Ni2In3 on top of GaN (000-1)
functional: ML-r2SCAN
interface energy: 1.6 J/m²

Ti3Ir on top of Ga2AsP (110)
functional: ML-r2SCAN
interface energy: 0.1 J/m²

YC2 on top of Cd2SeTe (001)
functional: ML-r2SCAN
interface energy: -0.9 J/m²

Sc5Si3 on top of AlP (001)
functional: ML-r2SCAN
interface energy: 0.1 J/m²

WB2 on top of GaP (001)
functional: ML-r2SCAN
interface energy: 1.7 J/m²

ScPd2Ga on top of ZnS (110)
functional: ML-r2SCAN
interface energy: 0.0 J/m²

Sn on top of O-terminated diamond (001)
functional: ML-r2SCAN
interface energy: -2.0 J/m²

Ti2AlN on Cd2SeTe(001)
functional: ML-r2SCAN
interface energy: -0.9 J/m²

HfRu on top of AlGaAs2 (001)
functional: ML-r2SCAN
interface energy: 1.1 J/m²

Ga on 6H-SiC(0001)
functional: ML-r2SCAN
interface energy: 1.5 J/m²

ScCu on top of InGaAs2 (110)
functional: ML-r2SCAN
interface energy: -1.1 J/m²

PtTe on top of InAs (110)
functional: ML-r2SCAN
interface energy: 0.5 J/m²

LaPt2 on top of GaAs (110)
functional: ML-r2SCAN
interface energy: 0.3 J/m²

TiNi2Ga on top of ZnO (0001)
functional: ML-r2SCAN
interface energy: -1.3 J/m²

YS on top of SiGe (110)
functional: ML-r2SCAN
interface energy: 0.6 J/m²

Ir on top of 6H-SiC (0001)
functional: ML-r2SCAN
interface energy: 0.1 J/m²